Machine-learning estimates, not calculations

Cmcm CaTi2O4(001) on Pnnm RuSb2(101) was studied in ML-estimated r²SCAN+rVV10 (remark: this method failed a lab check: work of separation), where its W_sep equals 1.68 J m-2. Within ML-estimated r²SCAN+rVV10, the orthorhombic Rb2PtS2(011)/hexagonal ZnS(10-10) [4H polytype] interface is found to have a W_sep of 0.62 J m-2. Within ML-estimated r²SCAN+rVV10, the AgMg(110)–Sn-ended SrSnO3(010) interface (remark: this method failed a lab check: a work of adhesion's change between two substrates) is found to have a W_sep of 2.11 J m-2. the SiO2(100) (P41212)/hexagonal MoS2(0001) interface was studied in ML-estimated r²SCAN+rVV10, where its W_sep equals 0.67 J m-2. the tetragonal BaTiO3(100)/zinc-blende BN(100) interface was studied in ML-estimated r²SCAN+rVV10, where its W_sep equals 2.86 J m-2. Within ML-estimated r²SCAN+rVV10, the orthorhombic Rb2S3(010)/tetragonal CaHCl(001) interface is found to have a W_sep of 0.27 J m-2. Within ML-estimated r²SCAN+rVV10, the body-centered cubic Li(111)/body-centered cubic Na(111) interface is found to have a W_sep of 0.63 J m-2. Within ML-estimated r²SCAN+rVV10, P42/mnm V8N(100) on R-3m KYS2(10-14) (remark: this method failed a lab check: work of separation) is found to have a W_sep of 1.66 J m-2. Within ML-estimated r²SCAN+rVV10, the SnSe(100) (Pnma)/rhombohedral GeSb2Te4(0001) interface is found to have a W_sep of 0.33 J m-2. the rhombohedral ZnGeO3(0001)/orthorhombic BaBr2(001) interface was studied in ML-estimated r²SCAN+rVV10, where its W_sep equals 0.9 J m-2. the cubic NbC(100)/hexagonal MoP(0001) interface was studied in ML-estimated r²SCAN+rVV10, where its W_sep equals 4.2 J m-2. Within ML-estimated r²SCAN+rVV10, the D03 LaMg3(100)/monoclinic Ta2Te3(20-1) interface is found to have a W_sep of 1.28 J m-2. Within ML-estimated r²SCAN+rVV10, the orthorhombic Ti3B4(001)/orthorhombic Ni2Si(101) interface is found to have a W_sep of 4.05 J m-2. Within ML-estimated r²SCAN+rVV10, the antifluorite Rh2P(111)/β-CdUO4(010) interface (remark: this method failed a lab check: work of separation) is found to have a W_sep of 0.97 J m-2. the body-centered cubic Na(110)/cubic BaNbO3(111) interface was studied in ML-estimated r²SCAN+rVV10, where its W_sep equals 0.9 J m-2. Within ML-estimated r²SCAN+rVV10, I4/mcm KInTe2(211) on I4/mmm CaO2(001) is found to have a W_sep of 0.32 J m-2. the Fe2P-type Pd2Si(11-21)/cubic TiRu(110) interface was studied in ML-estimated r²SCAN+rVV10, where its W_sep equals 3.93 J m-2. the tetragonal Ba2TiSi2O8(110)/rhombohedral CaSnF6(01-12) interface was studied in ML-estimated r²SCAN+rVV10, where its W_sep equals 0.89 J m-2. Within ML-estimated r²SCAN+rVV10, Sn(100) on Al-ended Ti3AlC2(0001) (312 MAX structure) (remark: this method has passed no lab check, and failed one on pairs that react) is found to have a W_sep of 1.53 J m-2. R3m NiS(11-20) on P63/mmc Ta2GaC(0001) was studied in ML-estimated r²SCAN+rVV10, where its W_sep equals 4.02 J m-2. Within ML-estimated r²SCAN+rVV10, I4/mmm Sr2TiO4(001) on P21/c NdSe2(100) is found to have a W_sep of 0.57 J m-2. the rhombohedral Y2C(0001)/tetragonal NbTe4(100) interface was studied in ML-estimated r²SCAN+rVV10, where its W_sep equals 2.2 J m-2. the hexagonal TaSi2(10-11)/rhombohedral RbYS2(0001) interface was studied in ML-estimated r²SCAN+rVV10 (remark: this method failed a lab check: work of separation), where its W_sep equals 0.37 J m-2. Within ML-estimated r²SCAN+rVV10, the tetragonal NbPd3(112)/hexagonal Nb2GaC(0001) interface is found to have a W_sep of 4.67 J m-2.